Estimates for ideal, clean interfaces

surrogate r2SCAN+rVV10 predicts that Y2BiO2(001) (I4/mmm) deposited on LiF(100) (Fm-3m) (remark: this method failed a lab check: work of separation) has a work of separation of 0.84 J/m².
surrogate r2SCAN+rVV10 predicts that SnO2(100) (P42/mnm) deposited on PbTe(100) (Fm-3m) has a work of separation of 0.45 J/m².
surrogate r2SCAN+rVV10 gives Ti2GaC(0001) (P63/mmc) deposited on FeP2(001) (Pnnm) (remark: this method failed a lab check: work of separation) a work of separation of 4.37 J/m².
surrogate r2SCAN+rVV10 gives Ir(110) (Fm-3m) deposited on CdCN2(11-20) (R-3m) (remark: this method failed a lab check: work of separation) a work of separation of 1.77 J/m².
surrogate r2SCAN+rVV10 gives Fm-3m DyH2(110) on F-43m SiC(110) (remark: this method failed a lab check: work of separation) a work of separation of 2.4 J/m².
surrogate r2SCAN+rVV10 gives V3Sn(111) (Pm-3n) deposited on Ag(100) (Fm-3m) a work of separation of 2.41 J/m².
surrogate r2SCAN+rVV10 predicts that P63/mmc AuSn(10-10) on C2/m Ni3Sn4(100) has a work of separation of 1.98 J/m².
surrogate r2SCAN+rVV10 predicts that P63/mmc Mg(0001) on R-3 SbI3(01-12) (remark: this method failed a lab check: work of separation) has a work of separation of 1.09 J/m².
surrogate r2SCAN+rVV10 gives HoRh(100) (Pm-3m) deposited on KMgF3(110) (Pm-3m) (remark: this method failed a lab check: work of separation) a work of separation of 0.95 J/m².
surrogate r2SCAN+rVV10 predicts that a Pt(001) coating on YTaO4(−111) (remark: this method failed a lab check: a work of adhesion's change between two substrates) has a work of separation of 1.07 J/m².
surrogate r2SCAN+rVV10 gives NbPd3(112) (I4/mmm) deposited on PbTiO3(100) (P4mm) (remark: this method failed a lab check: work of separation) a work of separation of 1.71 J/m².
surrogate r2SCAN+rVV10 predicts that a Fe(110) coating on ZrC(110) (remark: this method has passed no lab check, and failed one on pairs that react) has a work of separation of 4.54 J/m².
surrogate r2SCAN+rVV10 predicts that TaO2(110) (P42/mnm) deposited on NbPd3(101) (I4/mmm) has a work of separation of 2.98 J/m².
surrogate r2SCAN+rVV10 gives NaCl(100) (Fm-3m) deposited on Bi2TeO6(010) (Cmce) a work of separation of 0.72 J/m².
surrogate r2SCAN+rVV10 predicts that HoTe(100) (Fm-3m) deposited on PtSi(011) (Pnma) has a work of separation of 1.63 J/m².
surrogate r2SCAN+rVV10 predicts that ZrTe2(0001) (P-3m1) deposited on RbErO2(10-14) (R-3m) (remark: this method failed a lab check: work of separation) has a work of separation of 0.4 J/m².
surrogate r2SCAN+rVV10 predicts that Ta2Se(001) (P4/nmm) deposited on CaMoO4(001) (I41/a) (remark: this method failed a lab check: work of separation) has a work of separation of 0.39 J/m².
surrogate r2SCAN+rVV10 predicts that Nb3Al2C(110) (P4132) deposited on Bi2MgO6(110) (P42/mnm) (remark: this method failed a lab check: work of separation) has a work of separation of 7.02 J/m².
surrogate r2SCAN+rVV10 gives RuTe2(100) (Pa-3) deposited on LaP(100) (Fm-3m) a work of separation of 0.67 J/m².
surrogate r2SCAN+rVV10 gives SrPd5(0001) (P6/mmm) deposited on Sr3V2O8(0001) (R-3m) (remark: this method failed a lab check: work of separation) a work of separation of 1.34 J/m².
surrogate r2SCAN+rVV10 predicts that MoP(10-11) (P-6m2) deposited on MoSe2(0001) (P63/mmc) (remark: this method failed a lab check: work of separation) has a work of separation of 0.93 J/m².
surrogate r2SCAN+rVV10 predicts that TiAl(001) (P4/mmm) deposited on RbSmO2(10-11) (R-3m) (remark: this method failed a lab check: work of separation) has a work of separation of 0.86 J/m².
surrogate r2SCAN+rVV10 predicts that Ti2O(01-11) (P-3m1) deposited on TaSb2(20-1) (C2/m) has a work of separation of 2.39 J/m².
surrogate r2SCAN+rVV10 predicts that SiGe(110) (F-43m) deposited on SrTiO3(110) (Pm-3m) has a work of separation of 1.79 J/m².